These notes report only estimates from a machine-learned model of what the named methods would give, not calculations or measurements. Some random noise has been added.

For an interface holding Cl at 1.15 monolayer coverage between In(101) and zircon-type ScPO4(100) (remark: not checked against measurements), the estimated r2SCAN film-substrate work of separation (including relaxation, with the impurity remaining on the surface where it is more stable) is about 0.0 J/m².
The short answer is that the estimated HSE06 neutral-pair binding energy (positive when the pair is more stable than its separate neutral parts) for the 1NN complex of Cl at an interstitial site with Ta at an interstitial site in silicon is about 0.9 eV.
Question: For an interface holding Cr at an areal density of 3.0 nm^-2 between Cu(111) and Sr-ended orthorhombic perovskite-type SrZrO3(101) (remark: not checked against measurements), what is the relaxed separation energy per unit area in estimated r2SCAN? Answer: 0.70 J/m2.
At the estimated HSE06 level, the pairing energy (isolated neutral defects minus neutral pair, positive if bound) for silicon with a single Cl atom replacing Si sitting right next to interstitial Al is about 3.2 eV.
Here the total binding energy (energy released on assembling the neutral cluster from isolated neutral defects) for the vacancy-centred In3ZnV cluster in germanium is given by estimated HSE06 as 4.3 eV.
If estimated r2SCAN is used for the W interstitial in the interfacial region of ZrIr3/Si(111) (remark: an idealized interface), the resulting segregation energy (dopant energy at the best interface site minus that inside the semiconductor) is -2.8 eV.
